Estimates, from a fitted model

For each compound: ML-estimated band gap [electronvolts]; ML-estimated room-temperature thermal conductivity [W/(m K)]; ML-estimated formation enthalpy [eV per atom]; ML-estimated Young's modulus [GPa]; ML-estimated dielectric constant ε_∞
CuHgPS3 is 2.1 0.79 -0.34 55 7.3
Tl2SiTe3 is 0.8 0.428 -0.27 21.4 10.9
Cd0.91Zn0.09Te is 1.6 2.73 -0.51 39.6 7.2
InCl3 (indium(III) chloride) is 5.1 1.69 -1.4 20.0 3.16
La4Mg5Ge4Se22 is 1.7 0.93 -1.2 56 6.9
NaTi1.97V0.03BiO6 (P4mm) is 3.3 1.76 -2.6 136 5.2
Ce8As2O15 is 2.7 2.43 -3.4 135 4.14
KLiNbOF5 is 5.3 1.27 -3.2 50 2.29